Predictions of a model fitted to DFT for real and hypothetical materials:

Crystal & Space group & Method & Visible light transmittance of a 10 nm film [%] \\
\hline
Nb3W2Sb2 & P-1 & ML-r²SCAN & 17.7 \\